Approximate values from a learned model for real and hypothetical materials (not calculations).

- K (110)–rutile-structured SnO2 (110) interface: ML-r²SCAN+rVV10 (remark: this method failed a lab check) interfacial cleavage energy 1.50 J/m²
- ScCu3 (I4/mmm): ML-DFT-r2SCAN E_form -0.13 eV per atom
- RbBa2CrBr8 (P2/m): ML-r²SCAN+U+rVV10 mh* 3.8 m0
- Cd2TeSe (P-4m2), F on Se's site: ML-DFT-HSE06 (remark: further charges may be stable) (0/1+) level relative to the valence band maximum 1.35 eV
- Rb10Nb5Se11BrCl18 (P-1): ML-r²SCAN+rVV10 mh* 5.1 m0
- amorphous Al0.71Zr0.23Ga0.06Ox: ML-r²SCAN+rVV10 (remark: a learned potential made the glass) dens. 3.93 g/cm^3
- ZrWZn (Pnma): ML-DFT-r2SCAN electron-phonon resistivity at 300 K 43.2 μΩ-cm
- hexagonal MoS2 (0001)/rhombohedral Ba3Nb2O8 (01-12) junction: ML-r²SCAN+rVV10 with HSE06 band edges barrier height for holes going from MoS2 to Ba3Nb2O8 1.44 eV
- La2Rh3Si4 (P21/c): ML-DFT-r2SCAN estimated band-gap energy 0.00 eV
- AgGa2S4 (P-42m): ML-DFT-r2SCAN (remark: without LO-TO splitting) highest phonon wavenumber at q = 0 (without LO–TO splitting) 363 cm⁻¹
- amorphous Hf-Pb-Sr-O-N (cation ratio Hf:Pb:Sr = 82:9:9, N/(N+O) = 0.5): ML-DFT-r2SCAN (remark: a learned potential made the glass) static k value 23.5
- Mg4Mn3Ge3Rh7 (C2/m), neutral Mg vacancy defect (Vac_Mg), magnesium chemical potential at its upper limit: ML-DFT-r2SCAN defect formation enthalpy ΔHf 1.95 eV